Machine-learning estimates, not calculations

estimated DFT-HSE06 run on α-quartz SiO2 (space group P3221), Na on Si's site next to P on Si's site finished: pair binding energy (positive = bound) for (Na_Si–P_Si)²⁺ from Na_Si⁺ + P_Si⁺ = 0.31 eV
ML-estimated DFT-HSE06 run on sphalerite (ZnS), sulfur–carbon defect pair (S_Zn–C_S) finished: pair binding energy (positive = bound) for (C_S–S_Zn)⁻ from C_S⁻ + S_Zn⁰ = 1.33 eV
surrogate DFT-HSE06 run on SiC (space group F-43m), Bi migration by the interstitial mechanism, 3C, charge 0 finished: migration barrier = 1.66 eV
estimated DFT-HSE06 run on monoclinic ZrO2, titanium–beryllium defect pair (Ti_Zr–Be_Zr) finished: pair binding energy (positive = bound) for (Be_Zr–Ti_Zr)³⁻ from Be_Zr²⁻ + Ti_Zr⁻ = -0.17 eV
surrogate DFT-HSE06 run on wurtzite GaN, chlorine–germanium defect pair (Cl_i–Ge_Ga) finished: pair binding energy (positive = bound) for (Ge_Ga–Cl_i)⁰ from Ge_Ga⁺ + Cl_i⁻ = 0.59 eV
ML-estimated DFT-HSE06 run on zinc-blende SiGe (space group F-43m), Pd on Ge's site next to a vacancy of Si, an ordered alloy finished: pair binding energy (positive = bound) for (Pd_Ge–v_Si)⁰ from Pd_Ge⁰ + v_Si⁰ = 1.75 eV
ML-predicted DFT-HSE06 run on garnet Y3Al5O12, arsenic hopping between interstitial positions, q=+3 finished: migration barrier = 1.26 eV
ML-estimated DFT-HSE06 run on CuAu-I ordered InGaAs2, molybdenum–silver defect pair (Mo_In–Ag_In), an ordered alloy (remark: shallow levels aren't counted) finished: acceptor level (0/−) above Ev = 0.2 eV